A fitted model's guesses for known or invented materials (not simulated directly).

formula, symmetry, case, functional, formation energy of a pair of neighbouring anti-site defects [eV]
C4 Mo1 Ta4, "P3m1, #156", "pair of C_Ta and Ta_C antisite defects, charge: 0", ML-r2SCAN, 12.34
TaCd3Cu3Se5S2, P213, "Cu and Ta on each other's sites, charge: 0", ML-r2SCAN, 2.34